Estimates for ideal, clean interfaces

Calculations on Pnma Ir2Si(010) on Pna21 CdP2(100) with estimated r2SCAN+rVV10 (remark: this method failed a lab check: work of separation) yield an ideal work of separation (W_sep) of 1.92 J/m².
Calculations on P-62m Pd2Si(0001) on I4/mmm Ca4Sb2O(001) with estimated r2SCAN+rVV10 (remark: this method failed a lab check: work of separation) yield an ideal work of separation (W_sep) of 1.43 J/m².